Surrogate-model predictions

surrogate HSE06 run on 4H-carborundum (P6₃mc, No. 186), Liᵢ–V(Si) pair finished: binding energy of the complex for V(Si)¹⁻ + Liᵢ¹⁺ ⇌ (V(Si)–Liᵢ)⁰ (positive if bound) = 2.43 eV
ML-predicted HSE06 run on monoclinic hafnium dioxide, Te(O)–F(O) pair finished: binding energy of the complex for F(O)¹⁺ + Te(O)⁰ ⇌ (F(O)–Te(O))¹⁺ (positive if bound) = 0.46 eV
ML-predicted HSE06 run on wurtzite gallium(III) nitride (P6₃mc, No. 186), V(N)–Cu(Ga) pair finished: binding energy of the complex for Cu(Ga)¹⁻ + V(N)¹⁺ ⇌ (Cu(Ga)–V(N))⁰ (positive if bound) = 1.78 eV
surrogate HSE06 run on monoclinic ZrO2 (P21/c), Mg on Zr's site next to interstitial Be finished: binding energy of the complex for Mg(Zr)⁰ + Beᵢ²⁺ ⇌ (Mg(Zr)–Beᵢ)²⁺ (positive if bound) = 0.58 eV
surrogate HSE06 run on corundum (aluminium oxide), Liᵢ–N(O) pair finished: binding energy of the complex for neutral pair from neutral constituents (positive if bound) = 5.9 eV